Task: estimate the ML-r²SCAN with HSE06's shift result for amorphous 78.8SiO₂·11.5K₂O·6.7B₂O₃·3Na₂O (remark: a learned potential made the glass; this method failed a lab check).
Answer: predicted Tauc gap energy E_T 6.56 eV

Q: What does ML-r²SCAN with HSE06's shift give for a-Li₆Te₅₂S₄₂ (remark: a learned potential made the glass; this method failed a lab check)?
A: The predicted Tauc gap energy E_T is 0.72 eV.

Task: estimate the ML-r²SCAN with HSE06's shift result for amorphous Nb88Si12 oxide (remark: a learned potential made the glass; this method failed a lab check).
Answer: predicted Tauc gap energy E_T 4.21 eV

Task: estimate the ML-r²SCAN with HSE06's shift result for amorphous Zr56Sr38Sc6 oxynitride with 20% N (remark: a learned potential made the glass; this method failed a lab check).
Answer: predicted Tauc gap energy E_T 3.70 eV

Task: estimate the ML-r²SCAN with HSE06's shift result for amorphous S22Te78 (remark: a learned potential made the glass; this method failed a lab check).
Answer: predicted Tauc gap energy E_T 0.54 eV

Q: What does ML-r²SCAN with HSE06's shift give for amorphous Hf69Si17Mg14 oxynitride with 20% N (remark: a learned potential made the glass; this method failed a lab check)?
A: The predicted Tauc gap energy E_T is 4.23 eV.

Task: estimate the ML-r²SCAN with HSE06's shift result for amorphous Hf61Ge14Pb13Co12 oxide (remark: a learned potential made the glass; this method failed a lab check).
Answer: predicted Tauc gap energy E_T 4.18 eV

Task: estimate the ML-r²SCAN with HSE06's shift result for amorphous 57.5Ta₂O₅·42.5TeO₂ (remark: a learned potential made the glass; this method failed a lab check).
Answer: predicted Tauc gap energy E_T 4.24 eV

Task: estimate the ML-r²SCAN with HSE06's shift result for amorphous 77.5SiO₂·12.4Al₂O₃·10.1TiO₂ (remark: a learned potential made the glass; this method failed a lab check).
Answer: predicted Tauc gap energy E_T 4.64 eV

Q: What does ML-r²SCAN with HSE06's shift give for amorphous 48.1ZrO₂·42.6SiO₂·9.3Sc₂O₃ (remark: a learned potential made the glass; this method failed a lab check)?
A: The predicted Tauc gap energy E_T is 5.51 eV.

Q: What does ML-r²SCAN with HSE06's shift give for a-Zn₂₇Sn₇Si₁₂Te₅₄ (remark: a learned potential made the glass; this method failed a lab check)?
A: The predicted Tauc gap energy E_T is 1.09 eV.

Task: estimate the ML-r²SCAN with HSE06's shift result for amorphous 44.3Al₂O₃·19.7La₂O₃·36.1ZrO₂ (remark: a learned potential made the glass; this method failed a lab check).
Answer: predicted Tauc gap energy E_T 5.63 eV

Task: estimate the ML-r²SCAN with HSE06's shift result for amorphous 92.3Al₂O₃·7.7TiO₂ (remark: a learned potential made the glass; this method failed a lab check).
Answer: predicted Tauc gap energy E_T 4.40 eV

Q: What does ML-r²SCAN with HSE06's shift give for amorphous 84.8SnO₂·10.5WO₃·4.7Ga₂O₃ (remark: a learned potential made the glass; this method failed a lab check)?
A: The predicted Tauc gap energy E_T is 2.85 eV.

Q: What does ML-r²SCAN with HSE06's shift give for amorphous 80.2HfO₂·13Y₂O₃·6.8SiO₂ (remark: a learned potential made the glass; this method failed a lab check)?
A: The predicted Tauc gap energy E_T is 5.55 eV.

Task: estimate the ML-r²SCAN with HSE06's shift result for amorphous C44Y34Sc22 oxynitride with 15% N (remark: a learned potential made the glass; this method failed a lab check).
Answer: predicted Tauc gap energy E_T 4.51 eV

Q: What does ML-r²SCAN with HSE06's shift give for a-Ge₄₂As₃₅Te₂₃ (remark: a learned potential made the glass; this method failed a lab check)?
A: The predicted Tauc gap energy E_T is 0.41 eV.

Task: estimate the ML-r²SCAN with HSE06's shift result for a-Sn₇Se₉₃ (remark: a learned potential made the glass; this method failed a lab check).
Answer: predicted Tauc gap energy E_T 1.38 eV

Q: What does ML-r²SCAN with HSE06's shift give for a-Ge₆Sb₇₁Te₂₃ (remark: a learned potential made the glass; this method failed a lab check)?
A: The predicted Tauc gap energy E_T is 0.27 eV.

Task: estimate the ML-r²SCAN with HSE06's shift result for amorphous Ge39S17Se44 (remark: a learned potential made the glass; this method failed a lab check).
Answer: predicted Tauc gap energy E_T 1.46 eV

Task: estimate the ML-r²SCAN with HSE06's shift result for amorphous 76MgO·24HfO₂ (remark: a learned potential made the glass; this method failed a lab check).
Answer: predicted Tauc gap energy E_T 5.13 eV

Q: What does ML-r²SCAN with HSE06's shift give for amorphous Si63B18Al13Y6 oxynitride with 40% N (remark: a learned potential made the glass; this method failed a lab check)?
A: The predicted Tauc gap energy E_T is 5.07 eV.

Task: estimate the ML-r²SCAN with HSE06's shift result for amorphous Si70Ge11Zr9Al10 oxide (remark: a learned potential made the glass; this method failed a lab check).
Answer: predicted Tauc gap energy E_T 6.04 eV

Task: estimate the ML-r²SCAN with HSE06's shift result for amorphous Hf52Nb28Ti16Fe4 oxide (remark: a learned potential made the glass; this method failed a lab check).
Answer: predicted Tauc gap energy E_T 4.21 eV

Q: What does ML-r²SCAN with HSE06's shift give for a-Bi₅Te₃₈Se₅₇ (remark: a learned potential made the glass; this method failed a lab check)?
A: The predicted Tauc gap energy E_T is 0.79 eV.

Task: estimate the ML-r²SCAN with HSE06's shift result for a-Ga₄₀Zr₃₁Se₂₉ (remark: a learned potential made the glass; this method failed a lab check).
Answer: predicted Tauc gap energy E_T 2.03 eV

Q: What does ML-r²SCAN with HSE06's shift give for amorphous 34.8Al₂O₃·34.8MgO·20.3SiO₂·10.1P₂O₅ (remark: a learned potential made the glass; this method failed a lab check)?
A: The predicted Tauc gap energy E_T is 5.95 eV.

Q: What does ML-r²SCAN with HSE06's shift give for a-Si₄As₃₇Se₅₉ (remark: a learned potential made the glass; this method failed a lab check)?
A: The predicted Tauc gap energy E_T is 1.62 eV.

Q: What does ML-r²SCAN with HSE06's shift give for a-Nb₀.₅₇Pb₀.₄₃O₀.₇₄₂N₀.₇₄₂ (remark: a learned potential made the glass; this method failed a lab check)?
A: The predicted Tauc gap energy E_T is 2.68 eV.

Task: estimate the ML-r²SCAN with HSE06's shift result for amorphous 43GeO₂·40BaO·17SiO₂ (remark: a learned potential made the glass; this method failed a lab check).
Answer: predicted Tauc gap energy E_T 4.90 eV

Q: What does ML-r²SCAN with HSE06's shift give for amorphous 33.3Al₂O₃·37.3BaO·20SiO₂·9.3ZrO₂ (remark: a learned potential made the glass; this method failed a lab check)?
A: The predicted Tauc gap energy E_T is 5.69 eV.

Q: What does ML-r²SCAN with HSE06's shift give for amorphous Ti51Lu49 oxide (remark: a learned potential made the glass; this method failed a lab check)?
A: The predicted Tauc gap energy E_T is 4.30 eV.